Surrogate-model predictions

{"formula": "bixbyite Y2O3", "case": "Sr on Y's site next to interstitial Ni", "xc": "ML-HSE06", "remark": "shallow levels aren't counted", "transition level above valence band (+2/+1) [eV]": 0.95}
{"formula": "θ-Al2O3", "case": "La at a site normally held by Al as a nearest neighbour of F on the O sublattice", "xc": "estimated HSE06", "remark": "shallow levels aren't counted", "E(-1/-2) − E_VBM [eV]": 6.56}
{"formula": "zinc-blende CdTe", "case": "Al substituting for Cd in the first coordination shell of Si substituting for Cd", "xc": "estimated HSE06", "remark": "shallow levels aren't counted", "ε(+3/+1) − E_V [eV]": 1.03}
{"formula": "monoclinic ZrO2", "sg": "P21/c", "case": "interstitial Cu next to interstitial F", "xc": "ML-HSE06", "remark": "shallow levels aren't counted", "0/-2 charge-state transition energy above the VBM [eV]": 4.81}
{"formula": "anatase TiO2", "case": "nearest-neighbour configuration of a single F atom replacing O and a single Cl interstitial", "xc": "estimated HSE06", "remark": "shallow levels aren't counted", "thermodynamic charge transition level (+2/+1) from the valence band [eV]": 2.61}
{"formula": "C-type Sc2O3", "case": "C on O's site next to interstitial Be", "xc": "ML-predicted HSE06", "remark": "shallow levels aren't counted", "+2/0 thermodynamic level (from VBM) [eV]": 2.5}
{"formula": "Hf0.5Zr0.5O2 in hafnia's polar orthorhombic form, with Hf and Zr in alternate (001) planes", "case": "nearest-neighbor pair of Sc in place of one Hf atom and B at a Zr site", "xc": "ML-HSE06", "remark": "shallow levels aren't counted", "-3/-4 charge-state transition energy above the VBM [eV]": 5.45}
{"formula": "bixbyite In2O3", "sg": "Ia-3", "case": "W on In's site next to W on In's site", "xc": "ML-predicted HSE06", "remark": "shallow levels aren't counted", "ε(+5/+4) referenced to the valence band edge [eV]": 1.85}